Neural-network predictions for possibly hypothetical materials (not calculations).

C16H17Ir3O4 in P-1, #2 by ML-r2SCAN+rVV10 → effective mass of electrons 5.8 mₑ
ordered Na2Se0.8S0.2 in R-3m, #166 by ML-r2SCAN → effective mass of electrons 0.272 mₑ
La2Pd3O9 in Cmme, #67 by ML-r2SCAN → effective mass of electrons 1.59 mₑ
Sb2VS4 in C2/m, #12 by ML-r2SCAN → effective mass of electrons 0.61 mₑ